Estimates, from a fitted model

Columns: ML-estimated band gap [eV]; ML-estimated bulk modulus K [GPa]; ML-estimated static dielectric constant; ML-estimated room-temperature thermal conductivity [W m⁻¹ K⁻¹]
Tl2Si(NbSe3)2: 0.87, 37.0, 22.9, 0.82
Fe0.1Zn0.9O: 3.26, 142, 9.3, 10.3
KAg₃(SO₃)₂: 3.42, 37.2, 8.7, 0.78
PZn2BiO6: 3.31, 87, 16.1, 1.67
TlHo₀.₉₉Gd₀.₀₁Te₂: 0.98, 33.0, 22.1, 0.89
La₆In₂Cu₃O₁₅: 1.81, 129, 23.6, 2.52
Bi0.7Sb1.3S3: 1.42, 32.3, 84, 0.83
InCuSiS4: 2.57, 48.8, 9.3, 1.70
rhombohedral In₀.₉₂Rb₀.₀₈I₃ (R-3): 2.26, 12.2, 8.7, 0.457
Cu2NiSe4Sr: 0.73, 55, 14.7, 1.66
Ge₀.₉Pt₀.₁S₂: 2.33, 19.0, 8.3, 3.60
CuGa₀.₆₂In₀.₃₈Se₂: 1.34, 62, 11.3, 3.54
Ca2MoO5: 3.64, 71, 10.0, 2.94
tetragonal Ca₂ZnWO₆ (I4/m): 3.66, 146, 23.5, 2.50
RbNa₄SbSe₄: 2.05, 19.5, 10.5, 0.60
HgAlAsS: 1.48, 68, 14.9, 1.91